Predictions of a model fitted to DFT (not first-principles results).

Task: estimate the ML-r2SCAN+rVV10 with HSE06 band edges result for ML PbI2/RhTe2 (remark: this method failed a lab check).
Answer: n-type SBH 0.78 eV

Q: What does ML-RPBE give for the InLaPd (20-21) surface (P-62m, No. 189)?
A: The RPBE ΔE_ads(*C) is 2.88 eV.